Task: estimate the ML-r2SCAN shifted to the HSE06 gap result for LaAg5Cl8 in I-4m2.
Answer: ordinary index n$_{o}$ at 589 nm (E ⊥ c) 1.94

Q: What does ML-r2SCAN with HSE06 band edges give for P vacancy in Ca2AlGeP in P21/m (in the growth that favours it most) (remark: further charges may be stable)?
A: The formation energy at the VBM for charge state +2 is 0.62 eV.

Task: estimate the ML-r²SCAN result for tetragonal Zr$_{2}$ScAuN in P4/mmm.
Answer: reflectance at a wavelength of 550 nm 50.6 %

Q: What does ML-r²SCAN give for trigonal RaSr$_{2}$MgSi$_{2}$O$_{8}$ in P$\bar{3}$m1?
A: The electron m* (∥ c) is 0.42 m_e.

Task: estimate the ML-r²SCAN result for monoclinic Ni$_{4}$CoAl in C2/m.
Answer: LSPR quality factor −ε′/ε″ (λ = 633 nm) 0.47

Task: estimate the ML-r2SCAN+rVV10 result for rhombohedral Sr$_{2}$RhZn in R3m.
Answer: reflectance at a wavelength of 450 nm 49.7 %

Task: estimate the ML-r²SCAN result for orthorhombic Ca$_{2}$Zr$_{9}$Ni$_{12}$Ge$_{19}$Rh$_{12}$ in Immm.
Answer: vibrational free energy at 1000 K -369 meV atom⁻¹

Task: estimate the ML-r²SCAN result for KSr2Ta3O10 in Pm.
Answer: infrared intensity sum 21196 km/mol

Q: What does ML-r2SCAN shifted to the HSE06 gap give for hexagonal PbAc$_{2}$S$_{4}$ in P6$_{3}$?
A: The n (E ∥ c, λ = 589 nm) is 2.77.

Q: What does ML-r²SCAN give for La6Ti9Si2Ag9NO38 in P21?
A: The average speed of sound is 3.17 km/s.

Task: estimate the ML-r2SCAN shifted to the HSE06 gap result for CdSnF4 in P3.
Answer: index of refraction n for 589 nm light 1.82

Q: What does ML-r2SCAN+U and HSE06 give for orthorhombic CdVO$_{3}$ in Pnma?
A: The ω$_{LO}$,max is 915 cm^-1.

Task: estimate the ML-r²SCAN result for Sc3Ni2In4 in C2/m.
Answer: reflectance at a wavelength of 450 nm 48.6 %

Task: estimate the ML-r²SCAN result for rhombohedral CsGaAsH in R3m.
Answer: r²SCAN bandgap excluding SOC 1.32 eV

Q: What does ML-r2SCAN+U give for monoclinic BaCuP$_{2}$O$_{7}$ in P2$_{1}$/c?
A: The maximum local magnetic moment is 0.75 Bohr magnetons.

Task: estimate the ML-r²SCAN result for Sc6Zn10Cd2Ir15 in Cmmm.
Answer: LSPR quality factor −ε′/ε″ (λ = 633 nm) 0.14